Machine-learning estimates, not calculations

| Compound | Theory | Remark | Work of separation [J/m²] |
|---|---|---|---|
| Nb3S4(10-10) deposited on Sn(101) | ML-predicted r²SCAN+rVV10 | - | 1.5 |
| AlSb(100) deposited on ZnSe2(100) | ML-predicted r²SCAN+rVV10 | - | 1.5 |
| SrNbO3(010) deposited on GaP(110) | ML-predicted r²SCAN+rVV10 | this method failed a lab check: work of separation | 1.2 |
| tetragonal PbTiO3(210) deposited on Ca2GeO4(100) | ML-predicted r²SCAN+rVV10 | - | 1.4 |
| Pm-3m HoTl(100) on P63/mmc Os(0001) | ML-predicted r²SCAN+rVV10 | - | 3.8 |
| Pt(001) coating on Ta2C(01−12) | ML-predicted r²SCAN+rVV10 | this method has passed no lab check, and failed one on pairs that react | 5.3 |
| Sr(001) coating on SrHfO3(001) | ML-predicted r²SCAN+rVV10 | this method failed a lab check: a work of adhesion's change between two substrates | 1 |
| Ga(111) deposited on Ar(111) | ML-predicted r²SCAN+rVV10 | this method failed a lab check: work of separation | 0.2 |
| YB2(11-20) deposited on Sr2TiO4(001) | ML-predicted r²SCAN+rVV10 | this method failed a lab check: work of separation | 1.6 |
| NbAs(101) deposited on TiB(001) | ML-predicted r²SCAN+rVV10 | - | 4.3 |
| AlF3(10-14) deposited on hexagonal Si3N4(10-10) | ML-predicted r²SCAN+rVV10 | - | 1 |
| I4/mmm Ba2ZrS4(001) on P3121 GeO2(10-11) | ML-predicted r²SCAN+rVV10 | - | 1.3 |
| HoTl(100) deposited on CaMoO4(101) | ML-predicted r²SCAN+rVV10 | this method failed a lab check: work of separation | 2.1 |
| Ca(100) deposited on Pd3Sn(110) | ML-predicted r²SCAN+rVV10 | - | 3.1 |
| V3Si(100) deposited on TlBiTe2(10-14) | ML-predicted r²SCAN+rVV10 | this method failed a lab check: work of separation | 2.4 |
| ScNi2(100) deposited on Li2AgSb(100) | ML-predicted r²SCAN+rVV10 | this method failed a lab check: work of separation | 2 |
| Pb3O4(100) deposited on MgTe2(110) | ML-predicted r²SCAN+rVV10 | - | 0.7 |
| HoHg(110) deposited on K2PdCl4(201) | ML-predicted r²SCAN+rVV10 | this method failed a lab check: work of separation | 1.6 |
| HfTe3(001) deposited on Tm(10-11) | ML-predicted r²SCAN+rVV10 | - | 2.3 |
| Hf3Si2(100) deposited on TmAu(110) | ML-predicted r²SCAN+rVV10 | - | 2.8 |
| CoB(210) deposited on tetragonal YSi2(001) | ML-predicted r²SCAN+rVV10 | - | 3.1 |
| V5Si3(100) deposited on CaSe(100) | ML-predicted r²SCAN+rVV10 | this method failed a lab check: work of separation | 1.4 |
| Fddd TiSi2(111) on Fm-3m PbSe(111) | ML-predicted r²SCAN+rVV10 | this method failed a lab check: work of separation | 0.7 |
| CaMg2N2(0001) deposited on CaF2(111) | ML-predicted r²SCAN+rVV10 | - | 0.4 |
| Im-3m Fe(100) on Pnma Cr3C2(001) | ML-predicted r²SCAN+rVV10 | - | 5.6 |
| Fm-3m PtIn2(111) on P63/mmc ZrNi3(0001) | ML-predicted r²SCAN+rVV10 | - | 2.5 |
| P-3m1 Ba3MgNb2O9(11-20) on Ama2 Sr2SnS4(100) | ML-predicted r²SCAN+rVV10 | - | 0.9 |
| NbPd3(001) deposited on CaI2(0001) | ML-predicted r²SCAN+rVV10 | this method failed a lab check: work of separation | 0.6 |
| P63/mmc Mo2GaC(0001) on Pm-3m K3AuO(100) | ML-predicted r²SCAN+rVV10 | this method failed a lab check: work of separation | 1 |
| Zr3Te(110) deposited on Sr(10-11) | ML-predicted r²SCAN+rVV10 | - | 1.7 |
| Pm-3m ScPt3(100) on P63/mmc PtSn(10-11) | ML-predicted r²SCAN+rVV10 | - | 3.1 |
| C2/m TaTe2(20-1) on R-3 La4Ti3O12(01-12) | ML-predicted r²SCAN+rVV10 | this method failed a lab check: work of separation | 0.5 |